Task: estimate the ML-DFT-r2SCAN result for LaMg3Co8 (R3m).
Answer: estimated bandgap energy 0.00 eV

Q: What does ML-DFT-r2SCAN give for Pt2VMg (P4/mmm, tetragonal)?
A: The formation energy per atom is -0.75 eV atom⁻¹.

Q: What does ML-DFT-r2SCAN give for crystalline Ta3Mg/a-Al2O3 (remark: a learned potential made the glass; this method failed a lab check)?
A: The gate electrode EWF is 3.75 eV.

Q: What does ML-r2SCAN+rVV10 give for NiNb2Se6 (C2/m, monoclinic)?
A: The compression modulus is 40.5 GPa.

Task: estimate the ML-r2SCAN+rVV10 result for the (401) surface of Na2AuH2 (Cmce).
Answer: surface energy γ 0.40 J m-2

Task: estimate the ML-r2SCAN+rVV10 result for PrRbSe4 (C2, monoclinic) (calculated at 300 K).
Answer: isotopically pure κph 1.20 W/m·K

Task: estimate the ML-DFT-r2SCAN result for TiWO4 (Pnna).
Answer: isotopically pure average lattice thermal conductivity at 300 K (r2SCAN, BTE) 8.1 W/m·K

Q: What does ML-r2SCAN+rVV10 give for La12Te4As6SeS (C2/m)?
A: The compression modulus is 68 GPa.

Task: estimate the ML-DFT-r2SCAN result for a neutral Mg vacancy in SnMgSr (P2, monoclinic) (Mg-rich).
Answer: E_form 1.20 eV

Task: estimate the ML-DFT-r2SCAN result for Hg2Sc7S2(010) (Imm2, orthorhombic).
Answer: surface energy γ 1.14 J m-2

Task: estimate the ML-DFT-r2SCAN result for a dilute Cu solute in Sb (Fm-3m).
Answer: E_sol relative to the pure solute element 0.56 eV

Task: estimate the ML-HSE06+SOC result for the InP/In0.8125Ga0.1875As0.1875P0.8125 heterojunction, coherently strained to (001)-oriented In0.375Al0.625As (remark: this method failed a lab check).
Answer: barrier height for holes going from InP to In0.8125Ga0.1875As0.1875P0.8125 -0.08 eV

Q: What does ML-r2SCAN+rVV10 with HSE06 band edges give for a Ni3B(010) (Pnma)/HfPdSn(110) (F-43m) Schottky contact (remark: this method failed a lab check)?
A: The n-type SBH is 0.29 eV.

Task: estimate the ML-DFT-HSE06 result for Ga2AgS4 (P-42m, tetragonal).
Answer: estimated bandgap energy 0.00 eV

Q: What does ML-r2SCAN+rVV10 with HSE06 band edges give for InGaO3(0001) (P6_3/mmc) deposited on Mg3Sb2(10-11) (P-3m1)?
A: The barrier height for holes going from InGaO3 to Mg3Sb2 is -3.96 eV.

Q: What does ML-DFT-HSE06 give for a-Se0.48As0.25Si0.14Sb0.13 (remark: a learned potential made the glass)?
A: The estimated band gap Eg excluding band-tail states is 2.15 eV.

Q: What does ML-DD-RSH-CAM give for W on Sb's site in K6Na3GaSb4 (P63/mmc) (remark: further charges may be stable)?
A: The transition level ε(+/0) measured from the VBM is 1.02 eV.

Q: What does ML-r2SCAN+rVV10 give for bilayer TaCoTe3 (remark: this method failed a lab check)?
A: The work of separation W_sep is 0.339 J m-2.

Task: estimate the ML-DFT-r2SCAN result for Au5Sc (Fmmm, orthorhombic).
Answer: electrical resistivity at 300 K 15.4 micro-ohm cm

Task: estimate the ML-r2SCAN with HSE06 band edges result for a ZrNi/6H-SiC(0001) stack (remark: this method failed a lab check).
Answer: n-type SBH 0.88 eV

Q: What does ML-DFT-r2SCAN give for amorphous aluminum silicon scandium oxynitride (Si/(Al+Si+Sc) = 0.21, Sc/(Al+Si+Sc) = 0.05, N/(N+O) = 0.41) (remark: a learned potential made the glass)?
A: The dielectric constant κ (static) is 9.5.

Task: estimate the ML-r2SCAN+rVV10 result for amorphous Ta78Si22 oxynitride with 84% N (remark: a learned potential made the glass).
Answer: formation energy -1.51 eV atom⁻¹

Task: estimate the ML-r2SCANh result for Sn8Ge7VF48 (Fmmm, orthorhombic).
Answer: total (electronic + ionic) dielectric constant 13.0

Q: What does ML-DFT-r2SCAN give for Sc2Fe6H12O3F (P3m1)?
A: The shear modulus is 39.6 GPa.